These calculated values have been blurred a little, so none is exact

| Compound | Space group | Case | Method | Pair binding energy (positive if bound) for neutral defects [eV] |
|---|---|---|---|---|
| monoclinic hafnium(IV) oxide | P21/c, No. 14 | Sn-for-Hf substitution adjacent to a Lu-for-Hf substitution | approximate HSE06 hybrid DFT | -0.1 |